Estimates, from a fitted model

# ML-estimated band gap energy [eV]; ML-estimated formation energy [eV/atom]; ML-estimated static dielectric constant ε_s
Cs3Sb2BrI8 = 1.96 -1.01 15.9
Sr2SmGaTe5 = 1.17 -1.42 16.2
V2Cu5S12 = 1.14 -0.53 8.1
CdC2(SN)2 = 4.04 0.11 7.0
Tl3IrC6O12 = 3.59 -1.20 8.8
RbGaTe2 = 1.70 -0.83 9.0
Sr4HoB3O10 = 5.97 -3.25 10.5
NaIn0.3Sb0.7S2 = 1.97 -0.81 26.1